# Approximate values from a learned model

ML-r²SCAN+rVV10 run on triclinic BrAg₂F₁₂ (P1̄, #2) finished: Pugh's ratio B/G = 2.26
ML-r2SCAN run on tetragonal Zn₆V₅Nb₈Ge₃ (I4/mmm, #139) finished: mass density = 7.82 g/cm3
ML-r2SCAN run on orthorhombic Rh₄CrMo (Amm2, #38) finished: log-log slope of magnetic moment versus volume = 1.97
ML-HSE06 run on triclinic Sr₃BaRbCsO₅ (P1, #1) finished: estimated energy gap including spin-orbit interaction = 3.71 eV